In place of calculations or measurements, all entries below give a machine-learned model's estimate of what the named method would yield. Some random noise has been added.

Density functional theory with surrogate HSE06 puts the pair dissociation energy (energy needed to split the neutral pair into isolated neutral defects) for a complex of Au substituting for La and Br occupying one O site at nearest-neighbour separation in rhombohedral LaAlO3 at 5.4 eV.
The surrogate HSE06 data give the neutral complex binding energy for As occupying one In site adjacent to a single Hf atom replacing In in In2O3 (Ia-3) as 0.5 eV.
System: BeO with the F-on-O substitution sitting right next to the C_O substitutional defect; functional: surrogate HSE06; binding energy (neutral pair relative to its separate neutral parts, positive if bound): 4.75 eV.
If surrogate HSE06 is used for a pair of adjacent defects in SnO2 comprising N at an interstitial site and interstitial B, the resulting defect-pair binding energy (all species neutral, positive for attraction) is 3.57 eV.
